Machine-learning estimates, not calculations

Calculations on the fcc Au (111)/rock-salt LaBi (100) interface with surrogate r2SCAN+rVV10 yield a W_sep of 1.54 J m⁻².

With surrogate r2SCAN+rVV10, we obtain for the tetragonal AlInAs2 (100) [zincblende (110)]/orthorhombic SnS (100) interface a W_sep of 0.33 J m⁻².

With surrogate r2SCAN+rVV10, we obtain for the δ-Ni2Si (001)/cubic LaSn3 (100) interface a W_sep of 2.56 J m⁻².

Calculations on the hexagonal MnAs (10-10)/cubic Ir (111) interface with surrogate r2SCAN+rVV10 yield a W_sep of 2.99 J m⁻².

With surrogate r2SCAN+rVV10, we obtain for the hexagonal Ti2InN (10-10)/rhombohedral CuAlO2 (01-12) interface (remark: this method failed a lab check: work of separation) a W_sep of 0.76 J m⁻².

With surrogate r2SCAN+rVV10, we obtain for the trigonal CaIr2P2 (10-10)/monoclinic HgCdO2 (11-1) interface a W_sep of 1.5 J m⁻².

Calculations on the orthorhombic Ta3N5 (001)/α-BaCu2S2 (100) interface with surrogate r2SCAN+rVV10 yield a W_sep of 2.07 J m⁻².

Calculations on the orthorhombic YGe3 (010)/orthorhombic YSi (111) interface with surrogate r2SCAN+rVV10 yield a W_sep of 2.26 J m⁻².